β-(AlxGa1−x)2O3 (x = 0.375)–β-Al0.25In0.5Ga1.25O3 heterointerface (substrate: β-AlIn0.25Ga0.75O3(001)) by an ML model of a dielectric-dependent hybrid + SOC (remark: this method failed a lab check) => band offset VBM(first layer) − VBM(second layer) -0.3 eV
LaScO3/YLuO3 on BiInO3(001) by an ML model of a dielectric-dependent hybrid + SOC (remark: this method failed a lab check) => band offset VBM(first layer) − VBM(second layer) -0.3 eV